Cc Cu2SiSe3(010) on a Pnma GeSe(001) substrate; ML-r2SCAN+rVV10 (remark: this method failed a lab check); work of separation: 0.41 J m-2
Ra2LaNbO6 in P21/c; ML-r2SCAN meta-GGA; electron effective mass m*: 0.79 m0
Ca3Al5 in Cmcm, orthorhombic; ML-r2SCAN meta-GGA; plasma frequency: 2.89 eV
amorphous phosphorus silicon aluminum oxide (Si/(P+Si+Al) = 0.4, Al/(P+Si+Al) = 0.1); ML-r2SCAN with HSE06's shift (remark: a learned potential made the glass; this method failed a lab check); predicted Tauc gap: 7.63 eV